Estimates from a network trained on simulations for possibly hypothetical materials (not first-principles results).

Fm-3m Al (111)/C2/c LiTa3O8 (010) | ML-r2SCAN+rVV10 (remark: this method failed a lab check) | W_sep 1.01 J/m²
P63/mmc Hf3Al3C5(0001) on I41/a BaWO4(101) | ML-r2SCAN+rVV10 (remark: this method failed a lab check) | W_sep 0.97 J/m²
Cmcm InVO4(011) on F-43m InP(100) | ML-r2SCAN+rVV10 (remark: this method failed a lab check) | W_sep 1.14 J/m²
R-3m RbLuO2 (0001)/Fm-3m PbTe (100) | ML-r2SCAN+rVV10 (remark: this method failed a lab check) | W_sep 0.27 J/m²
F-43m ZnS(100) on P-43m Cu3TiS4(100), fit 2 | ML-r2SCAN+rVV10 (remark: this method failed a lab check) | W_sep 1.16 J/m²
I4/mmm NbGa3 (101)/Pnma SrCu2S2 (001) | ML-r2SCAN+rVV10 (remark: this method failed a lab check) | W_sep 2.11 J/m²
Pnnm Zr2Se (010)/R-3m NaRhO2 (10-14) | ML-r2SCAN+rVV10 (remark: this method failed a lab check) | W_sep 2.97 J/m²
P-1 HfZrO4 (101) [baddeleyite (-101)]/I-42d CdSnAs2 (110) | ML-r2SCAN+rVV10 (remark: this method failed a lab check) | W_sep 0.75 J/m²
Pm-3m SrZrO3 (100)/P4/nmm NaMgAs (001) | ML-r2SCAN+rVV10 (remark: this method failed a lab check) | W_sep 1.09 J/m²
P-3m1 ZrS2 (0001)/P-3m1 CaMg2Sb2 (0001) | ML-r2SCAN+rVV10 (remark: this method failed a lab check) | W_sep 0.54 J/m²
P21/m TiS3(001) on P21/c Pd7Se2(10-1) | ML-r2SCAN+rVV10 (remark: this method failed a lab check) | W_sep 0.96 J/m²
Fm-3m Ag (100)/R-3m KLaO2 (10-14) | ML-r2SCAN+rVV10 (remark: this method failed a lab check) | W_sep 0.70 J/m²
Im-3m Ta (110)/R-3m Ba3As2O8 (0001) | ML-r2SCAN+rVV10 (remark: this method failed a lab check) | W_sep 0.82 J/m²
P21/c La2SiO5 (010)/Pna21 CdP2 (010) | ML-r2SCAN+rVV10 (remark: this method failed a lab check) | W_sep 0.74 J/m²
Fm-3m MgO(100) on Pnma ScTlO3(001) | ML-r2SCAN+rVV10 (remark: this method failed a lab check) | W_sep 1.08 J/m²
Fm-3m NbC(100) on Pnma PbCl2(001) | ML-r2SCAN+rVV10 (remark: this method failed a lab check) | W_sep 0.61 J/m²
Ibam SiS2 (010)/I4/mmm Sr3Ti2O7 (001) | ML-r2SCAN+rVV10 (remark: this method failed a lab check) | W_sep 0.27 J/m²
R-3m RbLuS2 (10-14)/R-3m MoB2 (10-11) | ML-r2SCAN+rVV10 (remark: this method failed a lab check) | W_sep 1.40 J/m²
C2/m Nb6C5 (110)/P-3m1 CaMg2N2 (0001) | ML-r2SCAN+rVV10 (remark: this method failed a lab check) | W_sep 2.01 J/m²
P-3m1 MgI2 (0001)/Pnma GeSe (001) | ML-r2SCAN+rVV10 (remark: this method failed a lab check) | W_sep 0.21 J/m²
P-3m1 Er2O2Se(01-11) on P3221 SiO2(01-11) | ML-r2SCAN+rVV10 (remark: this method failed a lab check) | W_sep 1.78 J/m²
P63mc ZnO (0001)B/P-3m1 CaMg2As2 (0001) | ML-r2SCAN+rVV10 (remark: this method failed a lab check) | W_sep 2.06 J/m²
Fm-3m BaO (100)/P63/mmc MoTe2 (0001) | ML-r2SCAN+rVV10 (remark: this method failed a lab check) | W_sep 0.39 J/m²
Pm-3m KMnF3 (100)/Pnma GeSe (100) | ML-r2SCAN+rVV10 (remark: this method failed a lab check) | W_sep 0.44 J/m²